Surrogate-model predictions

{"compound": "CsCl-type YAg(100) grown on cubic HfW2(110)", "method": "ML-predicted r2SCAN+rVV10", "work per unit area to separate the interface into two free surfaces [J m⁻²]": 3.66}
{"compound": "I4/mcm Zr2Ni(211) on P-6m2 TaN(10-10)", "method": "ML-predicted r2SCAN+rVV10", "work per unit area to separate the interface into two free surfaces [J m⁻²]": 3.84}
{"compound": "hexagonal Sc5Ge3(10-11) grown on trigonal TiTe2(0001)", "method": "ML-predicted r2SCAN+rVV10", "work per unit area to separate the interface into two free surfaces [J m⁻²]": 1.29}
{"compound": "P4/mbm Hf3Ge2(110) on R-3m LaCuO2(11-20)", "method": "ML-predicted r2SCAN+rVV10", "remark": "this method failed a lab check: work of separation", "work per unit area to separate the interface into two free surfaces [J m⁻²]": 1.76}
{"compound": "interface between Cd(0001) and rutile-type MgF2(110)", "method": "ML-predicted r2SCAN+rVV10", "remark": "this method failed a lab check: a work of adhesion's change between two substrates", "reversible work per unit area to separate the interface into two free surfaces [J m⁻²]": 0.35}
{"compound": "L12 PaIr3(111) grown on hexagonal WS2(0001)", "method": "ML-predicted r2SCAN+rVV10", "remark": "this method failed a lab check: work of separation", "work per unit area to separate the interface into two free surfaces [J m⁻²]": 1.22}
{"compound": "interface between Sn(100) and Sr-ended orthorhombic perovskite-type SrHfO3(101)", "method": "ML-predicted r2SCAN+rVV10", "remark": "this method failed a lab check: a work of adhesion's change between two substrates", "reversible work per unit area to separate the interface into two free surfaces [J m⁻²]": 0.78}
{"compound": "cubic LaMg(100) grown on hexagonal Tc(0001)", "method": "ML-predicted r2SCAN+rVV10", "work per unit area to separate the interface into two free surfaces [J m⁻²]": 2.95}
{"compound": "Fd-3m NdMg2(111) on Pm-3m LaSn3(111)", "method": "ML-predicted r2SCAN+rVV10", "work per unit area to separate the interface into two free surfaces [J m⁻²]": 1.82}
{"compound": "orthorhombic Ni3B(010) grown on cubic PrB6(111)", "method": "ML-predicted r2SCAN+rVV10", "work per unit area to separate the interface into two free surfaces [J m⁻²]": 3.56}
{"compound": "interface between Cr(110) and TiAl-ended antiperovskite-type Ti3AlN(001)", "method": "ML-predicted r2SCAN+rVV10", "remark": "this method has passed no lab check, and failed one on pairs that react", "reversible work per unit area to separate the interface into two free surfaces [J m⁻²]": 3.27}
{"compound": "P4/mmm CoPt(101) on R-3m BaGeF6(11-20)", "method": "ML-predicted r2SCAN+rVV10", "remark": "this method failed a lab check: work of separation", "work per unit area to separate the interface into two free surfaces [J m⁻²]": 0.37}
{"compound": "interface between CuZn(110) and MnP-type IrSi(011)", "method": "ML-predicted r2SCAN+rVV10", "remark": "this method has passed no lab check, and failed one on pairs that react", "reversible work per unit area to separate the interface into two free surfaces [J m⁻²]": 2.64}
{"compound": "tetragonal Hf5Te4(110) grown on rhombohedral Bi3Se4(0001)", "method": "ML-predicted r2SCAN+rVV10", "work per unit area to separate the interface into two free surfaces [J m⁻²]": 0.84}
{"compound": "body-centered tetragonal Pa(110) grown on orthorhombic Sb2S3(100)", "method": "ML-predicted r2SCAN+rVV10", "remark": "this method failed a lab check: work of separation", "work per unit area to separate the interface into two free surfaces [J m⁻²]": 3.29}
{"compound": "orthorhombic Cu2GeTe3(010) grown on trigonal Ag2BaS2(10-11)", "method": "ML-predicted r2SCAN+rVV10", "remark": "this method failed a lab check: work of separation", "work per unit area to separate the interface into two free surfaces [J m⁻²]": 0.42}